Values estimated by a neural network for possibly hypothetical materials (not first-principles results)

ML-r2SCAN with HSE06 band edges run on TlHfRbSeS2 in No. 11, Ni dopant on a Tl site, growth conditions most conducive to defect formation (remark: further charges may be stable) finished: formation energy with the Fermi level at midgap = 1.08 eV